Surrogate-model predictions

- monoclinic HfO2 (P21/c), interstitial N atom with a single La atom replacing Hf as its nearest neighbour: estimated HSE06 (remark: shallow levels aren't counted) transition level above valence band (+3/+2) 0.31 eV